Neural-network predictions for possibly hypothetical materials (not simulated directly)

We ran ML-r²SCAN on Pr4O4(PO4)Cl (Pmn21) and found that its max. thickness-shear k² is 9.0 %.
When Zn2SeS (I-42d) is calculated with ML-r²SCAN+rVV10 and r²SCAN, the max. thickness-shear k² is 0.1 %.
We ran ML-r²SCAN+U on SrMo4O8(AsO4)2 (I-42m) and found that its max. thickness-shear k² is 0.9 %.
We ran ML-PBEsol+U on CaNi3S4 (Ama2) and found that its max. thickness-shear k² is 1.7 %.
We ran ML-r²SCAN on SrAg2SnSe2S2 (C2) and found that its max. thickness-shear k² is 5.0 %.
When Na2HgSnS4 (I-4) is calculated with ML-r²SCAN+rVV10 and r²SCAN, the max. thickness-shear k² is 23.9 %.
We ran ML-r²SCAN on CeTi3O8 (P1) and found that its max. thickness-shear k² is 9.8 %.
When Cu3CrO4 (F222) is calculated with ML-r²SCAN+U and HSE06, the max. thickness-shear k² is 0.8 %.
We ran ML-r²SCAN+rVV10 and r²SCAN on Mn3AsSe4Br (P63mc) and found that its max. thickness-shear k² is 0.4 %.
We ran ML-r²SCAN on Pb4HfO6 (Cc) and found that its max. thickness-shear k² is 7.3 %.
When Ca3Cd2H5O5F5 (C2) is calculated with ML-r²SCAN and HSE06, the max. thickness-shear k² is 3.7 %.
When Ba2Al3Zn3CuSe10 (Cm) is calculated with ML-r²SCAN+U and HSE06, the max. thickness-shear k² is 1.7 %.
When GeAs2S6 (R3) is calculated with ML-r²SCAN+rVV10 and r²SCAN, the max. thickness-shear k² is 1.3 %.
When CdAu2GeS4 (Pna21) is calculated with ML-r²SCAN+rVV10 and r²SCAN, the max. thickness-shear k² is 2.6 %.
We ran ML-r²SCAN+rVV10 and r²SCAN on Mg5O4S (I213) and found that its max. thickness-shear k² is 3.1 %.
We ran ML-r²SCAN on Ra2LaBiO6 (Pna21) and found that its max. thickness-shear k² is 0.8 %.